{"compound": "a-Hf0.75Ti0.22Zr0.03O1.83N0.12", "method": "ML-r2SCAN", "remark": "a learned potential made the glass", "static relative permittivity": 21.9}
{"compound": "a-B49Se35Mg16", "method": "ML-r2SCAN", "remark": "a learned potential made the glass", "static relative permittivity": 10.5}
{"compound": "amorphous Te56Sr32Al12 oxide", "method": "ML-r2SCAN", "remark": "a learned potential made the glass", "static relative permittivity": 13.8}
{"compound": "a-Si0.77Al0.18Sr0.05O0.54N0.88", "method": "ML-r2SCAN", "remark": "a learned potential made the glass", "static relative permittivity": 8.1}
{"compound": "a-SiO2-Al2O3-B2O3 (molar ratio 80.2:16.2:3.6)", "method": "ML-r2SCAN", "remark": "a learned potential made the glass", "static relative permittivity": 4.47}
{"compound": "a-K2O-TiO2 (33.3 mol% TiO2, balance K2O)", "method": "ML-r2SCAN", "remark": "a learned potential made the glass", "static relative permittivity": 10.2}
{"compound": "a-Si0.82La0.18O1.61N0.2", "method": "ML-r2SCAN", "remark": "a learned potential made the glass", "static relative permittivity": 7.6}
{"compound": "amorphous SiO2-doped TiO2 (24 mol% SiO2)", "method": "ML-r2SCAN", "remark": "a learned potential made the glass", "static relative permittivity": 18.3}
{"compound": "a-Hf0.64Si0.29La0.07O1.09N0.59", "method": "ML-r2SCAN", "remark": "a learned potential made the glass", "static relative permittivity": 17.6}
{"compound": "a-La2O3-Al2O3-TiO2 (molar ratio 62.3:13.2:24.6)", "method": "ML-r2SCAN", "remark": "a learned potential made the glass", "static relative permittivity": 23.2}
{"compound": "a-Lu0.52Y0.4La0.08O0.6N0.6", "method": "ML-r2SCAN", "remark": "a learned potential made the glass", "static relative permittivity": 20.2}
{"compound": "a-Si0.52La0.29Zr0.19O0.78N0.72", "method": "ML-r2SCAN", "remark": "a learned potential made the glass", "static relative permittivity": 17.0}
{"compound": "amorphous Si88Mg8Ba4 oxynitride with 54% N", "method": "ML-r2SCAN", "remark": "a learned potential made the glass", "static relative permittivity": 7.45}
{"compound": "amorphous Si94Hf6 oxynitride with 58% N", "method": "ML-r2SCAN", "remark": "a learned potential made the glass", "static relative permittivity": 7.31}
{"compound": "amorphous Si95Sc5 oxide", "method": "ML-r2SCAN", "remark": "a learned potential made the glass", "static relative permittivity": 4.04}
{"compound": "a-SiO2-HfO2-La2O3-TiO2 (molar ratio 39.3:34.8:12.4:13.5)", "method": "ML-r2SCAN", "remark": "a learned potential made the glass", "static relative permittivity": 14.2}
{"compound": "amorphous Zr84Ta16 oxide", "method": "ML-r2SCAN", "remark": "a learned potential made the glass", "static relative permittivity": 23.6}
{"compound": "amorphous Pd71Nb29 oxide", "method": "ML-r2SCAN", "remark": "a learned potential made the glass", "static relative permittivity": 19.2}
{"compound": "a-Se52Te28Ge20", "method": "ML-r2SCAN", "remark": "a learned potential made the glass", "static relative permittivity": 12.7}
{"compound": "amorphous B2O3/P2O5-doped SiO2 (6.6 mol% B2O3 and 2.7 mol% P2O5)", "method": "ML-r2SCAN", "remark": "a learned potential made the glass", "static relative permittivity": 3.74}
{"compound": "amorphous Ni83Si17 oxide", "method": "ML-r2SCAN", "remark": "a learned potential made the glass", "static relative permittivity": 10.4}
{"compound": "amorphous La52Ni22Co22Sr4 oxide", "method": "ML-r2SCAN", "remark": "a learned potential made the glass", "static relative permittivity": 20.4}
{"compound": "amorphous Zr58Ta32Mg10 oxide", "method": "ML-r2SCAN", "remark": "a learned potential made the glass", "static relative permittivity": 21.5}
{"compound": "a-SrO-TeO2-MgO (molar ratio 63:27:10)", "method": "ML-r2SCAN", "remark": "a learned potential made the glass", "static relative permittivity": 13.1}